Approximate values from a learned model for known or invented materials (not simulated directly)

We ran ML-r²SCAN+rVV10 on melt-quenched amorphous 69GeO2–25ZnO–6HfO2 (mol%) (remark: a learned potential made the glass) and found that its formation energy is -1.8 eV atom⁻¹.